Surrogate-model predictions

Crystal & Method & Work of separation [J/m²] \\
\hline
V$_3$B$_4$(110)/FeCo(110) stack & surrogate r²SCAN+rVV10 & 4.48 \\
ZrRu(100)/YB$_2$(10$\bar{1}$1) stack & surrogate r²SCAN+rVV10 & 3.88 \\
In(101)/Ni$_3$Si(111) stack & surrogate r²SCAN+rVV10 & 2.33 \\
LaPb$_3$(110)/TaP(001) stack & surrogate r²SCAN+rVV10 & 2.82 \\